ML estimates (not calculations).

Calculations on ordered Rb0.5Na0.5ReO4 (space group P63mc) with ML-HSE06 yield an estimated energy gap of 5.80 eV.
Calculations on InZnPd6Ba2 (space group R-3) with ML-r2SCAN yield a plasma frequency of 2.89 eV.
With ML-r2SCAN, we obtain for amorphous Mg67B23Si10 (remark: a learned potential made the glass; the modulus is about 15% above a fully relaxed glass's) a Young's modulus of 55 GPa.
With ML-r²SCAN+D3, we obtain for a-Ga17Si4Se79 (remark: a learned potential made the glass) an energy of formation (E_form) of -0.23 eV per atom.
With an ML model of a dielectric-dependent hybrid + SOC, we obtain for β-Al0.75Ga1.25O3/β-Al0.5In0.25Ga1.25O3 on β-Al0.5In0.25Ga1.25O3(−201) (remark: this method failed a lab check) a CBO (β-Al0.5In0.25Ga1.25O3 relative to β-Al0.75Ga1.25O3) of -0.26 eV.
Calculations on a Si0.59375Ge0.375Sn0.03125/Ga0.6875Al0.3125As heterostructure on a (001) Si0.75Ge0.25 substrate with ML-HSE06 + SOC (remark: this method failed a lab check) yield a VBO (Si0.59375Ge0.375Sn0.03125 relative to Al0.3125Ga0.6875As) of 0.19 eV.
Calculations on amorphous 60.6SiO2-21.2Al2O3-18.2CaO (mol%) with ML-r²SCAN+rVV10 (remark: a learned potential made the glass) yield a formation energy relative to the pure elements of -3.12 eV per atom.
With ML-DD-r²SCANH with spin-orbit coupling, we obtain for Pd3Ga2Cu2Se (space group C2) an estimated energy gap of 0.28 eV.
Calculations on amorphous 93TeO2-7Al2O3 (mol%) with ML-r2SCAN (remark: a learned potential made the glass) yield a low-frequency dielectric constant of 19.5.
Calculations on a GaP/Al0.625Ga0.375P0.0625Sb0.9375 heterostructure on a (110) GaSb substrate with ML-HSE06 + SOC (remark: this method failed a lab check) yield a VBO (GaP relative to Al0.625Ga0.375P0.0625Sb0.9375) of -0.21 eV.
With ML-r²SCAN+rVV10 with HSE06 band edges, we obtain for cubic TaC (100) on top of antifluorite Na2O (111) (remark: this method failed a lab check) an n-type Schottky barrier of 2.02 eV.
With ML-r²SCAN+rVV10 with HSE06 band edges, we obtain for a cubic NaF (100)/monoclinic TaON (100) junction a VBO (NaF relative to TaON) of -2.40 eV.
With ML-r²SCAN+rVV10, we obtain for the (10-2) surface plane of LiH2AsO4·H2O (space group P21/m) (from the bulk band edges) an ionization energy of 7.75 eV.
With ML-r2SCAN, we obtain for BiAlNi6 (space group Amm2) an estimated energy gap of 0.00 eV.
Calculations on Mg2Na2N (space group R-3m) with ML-r2SCAN yield an estimated energy gap of 0.00 eV.
Calculations on the amorphous La2Si2O7/GaN interface with ML-r²SCAN with hybrid band edges (remark: a learned potential made the glass; this method failed a lab check) yield a CBO (La2Si2O7 relative to GaN) of 2.79 eV.